Within ML-r2SCAN+rVV10, glassy Hf–Ta–Nb–O (16 at.% Hf, 10.8 at.% Ta, 4 at.% Nb and 69.1 at.% O) (remark: a learned potential made the glass) is found to have a ρ of 8.09 g/cm^3.
glassy GeTeSe (atomic ratio Ge:Te:Se = 24:29:47) was studied in ML-r2SCAN+rVV10 (remark: a learned potential made the glass), where its ρ equals 4.65 g/cm^3.
glassy Zn–Ga–Sn–O (21.5 at.% Zn, 14.6 at.% Ga, 6.9 at.% Sn and 57.1 at.% O) was studied in ML-r2SCAN+rVV10 (remark: a learned potential made the glass), where its ρ equals 5.69 g/cm^3.
amorphous Fe68Nb18Co14 was studied in ML-DFT (r2SCAN) (remark: a learned potential made the glass), where its ρ equals 8.11 g/cm^3.
Within ML-r2SCAN+rVV10, glassy InTeSe (atomic ratio In:Te:Se = 45:22:33) (remark: a learned potential made the glass) is found to have a ρ of 5.72 g/cm^3.
Within ML-DFT (r2SCAN), melt-quenched amorphous NiTiCu (atomic ratio Ni:Ti:Cu = 60:32:8) (remark: a learned potential made the glass) is found to have a ρ of 7.47 g/cm^3.
Within ML-r2SCAN+rVV10, glassy Al–La–Hf–O–N (21.9 at.% Al, 15.3 at.% La, 6.6 at.% Hf, 30.3 at.% O and 25.8 at.% N) (remark: a learned potential made the glass) is found to have a ρ of 5.58 g/cm^3.
Within ML-r2SCAN+rVV10, glassy Si–Y–Al–O–N (23.1 at.% Si, 7.8 at.% Y, 6.3 at.% Al, 53.3 at.% O and 9.4 at.% N) (remark: a learned potential made the glass) is found to have a ρ of 3.24 g/cm^3.
Within ML-r2SCAN+rVV10, glassy Ti–Sr–Al–Bi–O (20.8 at.% Ti, 9.4 at.% Sr, 4.9 at.% Al, 2.6 at.% Bi and 62.3 at.% O) (remark: a learned potential made the glass) is found to have a ρ of 4.38 g/cm^3.
Within ML-r2SCAN+rVV10, glassy Si–Ge–Ta–Al–O (15.2 at.% Si, 6.6 at.% Ge, 6.6 at.% Ta, 4.6 at.% Al and 67 at.% O) (remark: a learned potential made the glass) is found to have a ρ of 3.68 g/cm^3.
amorphous Co60P20Nb20 was studied in ML-DFT (r2SCAN) (remark: a learned potential made the glass), where its ρ equals 8.22 g/cm^3.
glassy Hf–Ba–Zr–O–N (23.4 at.% Hf, 12.9 at.% Ba, 2.7 at.% Zr, 53.1 at.% O and 7.9 at.% N) was studied in ML-r2SCAN+rVV10 (remark: a learned potential made the glass), where its ρ equals 7.51 g/cm^3.
Within ML-r2SCAN+rVV10, amorphous P40Si37B23 oxide (remark: a learned potential made the glass) is found to have a ρ of 2.31 g/cm^3.
Within ML-r2SCAN+rVV10, glassy Si–Al–Mg–O (26.6 at.% Si, 4.6 at.% Al, 4.3 at.% Mg and 64.5 at.% O) (remark: a learned potential made the glass) is found to have a ρ of 2.39 g/cm^3.
Within ML-r2SCAN+rVV10, glassy Si–Al–B–O–N (26.8 at.% Si, 9.7 at.% Al, 4.1 at.% B, 29.7 at.% O and 29.7 at.% N) (remark: a learned potential made the glass) is found to have a ρ of 2.77 g/cm^3.
glassy GeSiSbTe (atomic ratio Ge:Si:Sb:Te = 23:37:29:11) was studied in ML-r2SCAN+rVV10 (remark: a learned potential made the glass), where its ρ equals 4.82 g/cm^3.
Within ML-r2SCAN+rVV10, amorphous Si82Al18 oxynitride with 50% N (remark: a learned potential made the glass) is found to have a ρ of 2.82 g/cm^3.
Within ML-r2SCAN+rVV10, glassy GeSiAs (atomic ratio Ge:Si:As = 54:31:15) (remark: a learned potential made the glass) is found to have a ρ of 4.65 g/cm^3.
glassy W–Ge–Ga–O (16.3 at.% W, 10.4 at.% Ge, 1.4 at.% Ga and 71.9 at.% O) was studied in ML-r2SCAN+rVV10 (remark: a learned potential made the glass), where its ρ equals 4.81 g/cm^3.
amorphous Co54B34W12 was studied in ML-DFT (r2SCAN) (remark: a learned potential made the glass), where its ρ equals 10.10 g/cm^3.
Within ML-r2SCAN+rVV10, glassy Ta–Hf–O (19.8 at.% Ta, 10.2 at.% Hf and 70 at.% O) (remark: a learned potential made the glass) is found to have a ρ of 8.16 g/cm^3.
Within ML-r2SCAN+rVV10, glassy Zn–Ge–Mg–O (22.1 at.% Zn, 13.4 at.% Ge, 7.8 at.% Mg and 56.7 at.% O) (remark: a learned potential made the glass) is found to have a ρ of 4.76 g/cm^3.
glassy Ta–Te–Ge–O (20.4 at.% Ta, 8.4 at.% Te, 1.2 at.% Ge and 70.1 at.% O) was studied in ML-r2SCAN+rVV10 (remark: a learned potential made the glass), where its ρ equals 6.79 g/cm^3.
Within ML-r2SCAN+rVV10, glassy Hf–Sr–Ti–O (22.6 at.% Hf, 7.5 at.% Sr, 5.7 at.% Ti and 64.2 at.% O) (remark: a learned potential made the glass) is found to have a ρ of 7.47 g/cm^3.
melt-quenched amorphous FeBC (atomic ratio Fe:B:C = 78:12:10) was studied in ML-DFT (r2SCAN) (remark: a learned potential made the glass), where its ρ equals 7.33 g/cm^3.
glassy Al–Zr–Sr–O (25.7 at.% Al, 10.4 at.% Zr, 2.3 at.% Sr and 61.6 at.% O) was studied in ML-r2SCAN+rVV10 (remark: a learned potential made the glass), where its ρ equals 3.97 g/cm^3.
glassy Zn–Hf–O (21 at.% Zn, 19.4 at.% Hf and 59.7 at.% O) was studied in ML-r2SCAN+rVV10 (remark: a learned potential made the glass), where its ρ equals 7.84 g/cm^3.
Within ML-DFT (r2SCAN), melt-quenched amorphous CoSiB (atomic ratio Co:Si:B = 84:7:9) (remark: a learned potential made the glass) is found to have a ρ of 8.35 g/cm^3.
Within ML-r2SCAN+rVV10, amorphous S24Te76 (remark: a learned potential made the glass) is found to have a ρ of 5.14 g/cm^3.
Within ML-r2SCAN+rVV10, glassy WTeSe (atomic ratio W:Te:Se = 5:45:50) (remark: a learned potential made the glass) is found to have a ρ of 5.18 g/cm^3.
glassy Al–La–Hf–O (25.7 at.% Al, 8.2 at.% La, 5.1 at.% Hf and 61 at.% O) was studied in ML-r2SCAN+rVV10 (remark: a learned potential made the glass), where its ρ equals 4.93 g/cm^3.
Within ML-r2SCAN+rVV10, glassy InGaTe (atomic ratio In:Ga:Te = 4:2:94) (remark: a learned potential made the glass) is found to have a ρ of 5.75 g/cm^3.